compound & space group & functional & total (electronic + ionic) dielectric constant \\
\hline
La$_4$Si$_3$O$_{12}$ & I-43d & ML-r2SCAN meta-GGA & 13.5 \\
ScMn$_3$V$_5$O$_{15}$ & P-1 & ML-r2SCAN+U and HSE06 & 26.1 \\
Li$_3$LaTi$_2$Ta$_2$O$_{12}$ & R3 & ML-HSE06 hybrid DFT & 71 \\
Ba2ZnAs14Se7O52 & Cc & ML-r2SCAN and r2SCAN+rVV10 & 10.2 \\
MgSr$_2$Se$_3$ & Cmc2$_1$ & ML-r2SCANh & 8.9 \\
Rb$_2$Co$_3$S$_4$ & Ibam & ML-r2SCANh & 8.3 \\
Sr$_2$CoGaO$_5$ & Ima2 & ML-r2SCAN+U and HSE06 & 16.0 \\
Ta$_7$SbO$_{20}$ & P1 & ML-r2SCAN+rVV10 & 33.8 \\
Fr$_2$RbYCl$_6$ & Fm-3m & ML-r2SCAN and r2SCAN+rVV10 & 7.4 \\
Na$_5$SnAs$_3$ & P-3 & ML-r2SCAN and r2SCAN+rVV10 & 13.8 \\
lithium chloride & P6$_3$/mmc & ML-r2SCAN meta-GGA & 9.6 \\
Zn$_2$Ti$_3$Se$_2$S$_6$ & P4$_3$2$_1$2 & ML-r2SCAN+rVV10 & 38.5 \\
Hf$_2$HgP$_4$Se$_{13}$ & P4$_2$/mcm & ML-r2SCAN meta-GGA & 10.5 \\
Ag$_2$MgBr$_4$ & I-42m & ML-r2SCAN and r2SCAN+rVV10 & 5.37 \\
aluminum tantalate & P2$_1$/c & ML-PBE0 & 44.4 \\
SrAg$_2$SnSeS$_4$ & Pc & ML-r2SCAN and r2SCAN+rVV10 & 13.3 \\